A fitted model's guesses (not simulated directly)

Compound  Space group  Case  Theory  Remark  Formation energy (charge +1, Fermi level at VBM) [eV]
Sr2Sn  Pnma, orthorhombic  hydrogen interstitial (H_{i}), in the growth environment that most promotes this defect  ML-r2SCAN with HSE06 band edges  further charges may be stable  0.72
CaTeO4  I4_1/a, tetragonal  nitrogen-for-oxygen substitution (N_{O}), in the growth environment that most promotes this defect  ML-r2SCAN with HSE06 band edges  further charges may be stable  2.60
Zn2TeS  P3m1, trigonal  vacant tellurium site (Va_{Te}), in the growth environment that most promotes this defect  ML-r2SCAN with HSE06 band edges  further charges may be stable  1.31
Ag3PSe4  Pmn2_1, orthorhombic  bromine-for-selenium substitution (Br_{Se}), in the growth environment that most promotes this defect  ML-r2SCAN with HSE06 band edges  further charges may be stable  0.55
HfZrO4  P-1, triclinic  cobalt-for-hafnium substitution (Co_{Hf}), in the growth environment that most promotes this defect  ML-r2SCAN with HSE06 band edges  further charges may be stable  2.18
RuPSe  P2_1/c, monoclinic  chlorine-for-selenium substitution (Cl_{Se}), in the growth environment that most promotes this defect  ML-r2SCAN with HSE06 band edges  further charges may be stable  0.91
SrIn2O4  P2_1/c, monoclinic  vacant indium site (Va_{In}), in the growth environment that most promotes this defect  ML-r2SCAN with HSE06 band edges  further charges may be stable  2.84
Sc4OS5  C2/m, monoclinic  nitrogen-for-sulfur substitution (N_{S}), in the growth environment that most promotes this defect  ML-r2SCAN with HSE06 band edges  further charges may be stable  1.97
CuGePS  R3m, rhombohedral  calcium-for-copper substitution (Ca_{Cu}), in the growth environment that most promotes this defect  ML-r2SCAN with HSE06 band edges  further charges may be stable  1.61
Si2SeS3  Cm  interstitial H, in the growth that favours it most  ML-r2SCAN+rVV10 with HSE06 band edges  further charges may be stable  0.34
Mg2Zn3SeS4  I-4m2, tetragonal  fluorine-for-selenium substitution (F_{Se}), in the growth environment that most promotes this defect  ML-r2SCAN with HSE06 band edges  further charges may be stable  -0.71
BaSr8Ni3Pt4O20  P4/mbm, tetragonal  antisite platinum on the strontium sublattice (Pt_{Sr}), in the growth environment that most promotes this defect  ML-r2SCAN with HSE06 band edges  further charges may be stable  1.73
CdP2  I4122  N on P's site, in the growth that favours it most  ML-r2SCAN with HSE06 band edges  further charges may be stable  2.03
Ba2B4Se13  P2_1/c, monoclinic  carbon-for-selenium substitution (C_{Se}), in the growth environment that most promotes this defect  ML-r2SCAN with HSE06 band edges  further charges may be stable  3.07
SrSi7As10  P1, triclinic  phosphorus-for-arsenic substitution (P_{As}), in the growth environment that most promotes this defect  ML-r2SCAN with HSE06 band edges  further charges may be stable  0.27
Y4GeO8  Pnma, orthorhombic  carbon-for-oxygen substitution (C_{O}), in the growth environment that most promotes this defect  ML-r2SCAN with HSE06 band edges  further charges may be stable  2.25
orthorhombic SmAlO3  -  vacant oxygen site (Va_{O}), in the growth environment that most promotes this defect  ML-r2SCAN with HSE06 band edges  further charges may be stable  -2.54
K3AlAs2  P-1, triclinic  selenium-for-arsenic substitution (Se_{As}), in the growth environment that most promotes this defect  ML-r2SCAN+rVV10 with HSE06 band edges  further charges may be stable  -0.32
AgGaP2Se6  P-31c, trigonal  bromine-for-selenium substitution (Br_{Se}), in the growth environment that most promotes this defect  ML-r2SCAN+rVV10 with HSE06 band edges  further charges may be stable  0.49
Cd2SnSiP4  I-4, tetragonal  arsenic-for-silicon substitution (As_{Si}), in the growth environment that most promotes this defect  ML-r2SCAN with HSE06 band edges  further charges may be stable  0.21
Cu2CdSiS4  Pmn21  F on S's site, in the growth that favours it most  ML-r2SCAN with HSE06 band edges  further charges may be stable  0.33
Be2GeSiAs4  I-4  interstitial H, in the growth that favours it most  ML-r2SCAN with HSE06 band edges  further charges may be stable  1.45
Ba2P2Se6  P2_1/c, monoclinic  arsenic-for-selenium substitution (As_{Se}), in the growth environment that most promotes this defect  ML-r2SCAN+rVV10 with HSE06 band edges  further charges may be stable  0.58
Mg3SeS2  Immm, orthorhombic  hydrogen interstitial (H_{i}), in the growth environment that most promotes this defect  ML-r2SCAN with HSE06 band edges  further charges may be stable  0.42